At the ML-r2SCAN meta-GGA level, Ba3SiIr2 (Immm) shows an elastic constant (C12) of 25 GPa.
At the ML-r2SCAN meta-GGA level, Ti3Ag (P63/mmc) shows an elastic constant (C12) of 86 GPa.
At the ML-r2SCAN meta-GGA level, YbCo (Pm-3m) shows an elastic constant (C12) of 37 GPa.
According to ML-r2SCAN meta-GGA, ScAg (Pm-3m) has an elastic constant (C12) of 76 GPa.
At the ML-r2SCAN meta-GGA level, AgCu2GaSe4 (Pmn21) shows an elastic constant (C12) of 58 GPa.
At the ML-r2SCAN meta-GGA level, Y2Ni4ZnGe3 (P-4m2) shows an elastic constant (C12) of 68 GPa.
According to ML-r2SCAN meta-GGA, La2ScCeO (P4/mmm) has an elastic constant (C12) of 36 GPa.
According to ML-r2SCAN meta-GGA, SrAuGa (P213) has an elastic constant (C12) of 49 GPa.
According to ML-r2SCAN meta-GGA, LaMn2Ge2 (I4/mmm) has an elastic constant (C12) of 34 GPa.
At the ML-r2SCAN meta-GGA level, Ni3PtGe2 (P4mm) shows an elastic constant (C12) of 172 GPa.
According to ML-r2SCAN meta-GGA, Rh2CrAl (P4/mmm) has an elastic constant (C12) of 128 GPa.
According to ML-r2SCAN meta-GGA, Ba8Fe3CoIr3Pd (P-4m2) has an elastic constant (C12) of 19 GPa.